Estimates for ideal, clean interfaces

* ThN(100) [Fm$\bar{3}$m]/NdMg$_{2}$(110) [Fd$\bar{3}$m] stack: estimated r²SCAN+rVV10 work of separation W$_{sep}$ 1.67 J/m²
* Pt(111) [Fm$\bar{3}$m]/CdS(111)A [F$\bar{4}$3m] stack: estimated r²SCAN+rVV10 (remark: this method failed a lab check: work of separation) work of separation W$_{sep}$ 1.92 J/m²
* Bi$_{2}$In$_{4}$S$_{9}$(100) [P2$_{1}$/m]/Ge(100) [Fd$\bar{3}$m] stack: estimated r²SCAN+rVV10 work of separation W$_{sep}$ 0.66 J/m²
* Pd$_{2}$Ge(11$\bar{2}$1) [P$\bar{6}$2m]/Ta$_{5}$Si$_{3}$(101) [I4/mcm] stack: estimated r²SCAN+rVV10 work of separation W$_{sep}$ 3.7 J/m²
* CrO$_{2}$(110) [P4$_{2}$/mnm]/CuGaS$_{2}$(101) [I$\bar{4}$2d] stack: estimated r²SCAN+rVV10 (remark: this method failed a lab check: work of separation) work of separation W$_{sep}$ 0.87 J/m²
* RbYS$_{2}$(0001) [R$\bar{3}$m]/InP(111)A [F$\bar{4}$3m] stack: estimated r²SCAN+rVV10 work of separation W$_{sep}$ 0.26 J/m²
* Sr$_{2}$TiO$_{4}$(001) [I4/mmm]/YNiSb(100) [F$\bar{4}$3m] stack: estimated r²SCAN+rVV10 work of separation W$_{sep}$ 1.11 J/m²
* Ra(100) [Im$\bar{3}$m]/TaB(010) [Cmcm] stack: estimated r²SCAN+rVV10 work of separation W$_{sep}$ 1.76 J/m²
* Pm-3n Mo3Ga(100) on Fm-3m Tl2PtCl6(111): estimated r²SCAN+rVV10 (remark: this method failed a lab check: work of separation) work of separation W$_{sep}$ 1.77 J/m²
* Al$_{4}$CO$_{4}$(110) [Cmc2$_{1}$]/BeO(0001)A [P6$_{3}$mc] stack: estimated r²SCAN+rVV10 work of separation W$_{sep}$ 1.74 J/m²
* TmIn$_{3}$(111) [Pm$\bar{3}$m]/TiSi(001) [Pnma] stack: estimated r²SCAN+rVV10 work of separation W$_{sep}$ 2.04 J/m²
* Ta(110) on an andalusite-type Al$_{2}$SiO$_{5}$(001) substrate: estimated r²SCAN+rVV10 (remark: this method failed a lab check: a work of adhesion's change between two substrates) work of separation W$_{sep}$ 1.61 J/m²